Surrogate-model predictions

Q: What does ML-HSE06 give for interstitial Cu next to interstitial Mn in monoclinic HfO2 (space group P21/c)?
A: The equilibrium binding energy at the conduction band's bottom is 0.46 eV.

Task: estimate the ML-estimated HSE06 result for interstitial Cu next to interstitial vanadium (V, which isn't a vacancy) in diamond cubic Si (space group Fd-3m).
Answer: E$_b$ (energy released on pairing) for (Cu$_{\mathrm{i}}$–vanadium$_{\mathrm{i}}$) (q = +1) from Cu$_{\mathrm{i}}$ (q = +1) + vanadium$_{\mathrm{i}}$ (q = 0) 0.59 eV

Task: estimate the estimated HSE06 result for a nearest-neighbor pair of an extra, interstitial Ni atom and O on the N site in wurtzite AlN (space group P63mc) (remark: shallow levels aren't counted).
Answer: CBM-referenced depth of ε(0/-1) 0.56 eV

Task: estimate the estimated HSE06 result for a Nb_Zn substitution beside a F atom occupying a S site in zinc-blende ZnS (remark: shallow levels aren't counted).
Answer: transition level below conduction band (+1/0) 1.19 eV

Task: estimate the surrogate HSE06 result for the Ag_C-Na_i pair in 4H-SiC (remark: shallow levels aren't counted).
Answer: transition level above valence band (-1/-2) 2.17 eV

Q: What does ML-estimated HSE06 give for a complex of interstitial aluminum and a copper interstitial in theta-Al2O3 (remark: shallow levels aren't counted)?
A: The thermodynamic charge transition level (+5/+4) from the valence band is 1.13 eV.

Q: What does surrogate HSE give for a pair made of N incorporated on the Se sublattice and interstitial vanadium in 2H-tungsten diselenide (remark: shallow levels aren't counted)?
A: The (0/+1) thermodynamic transition level above the valence band edge is 1.28 eV.

Task: estimate the estimated HSE06 result for interstitially diffusing Ge, q = +4 in Cu2O (cuprite).
Answer: hopping barrier for long-range diffusion 0.94 eV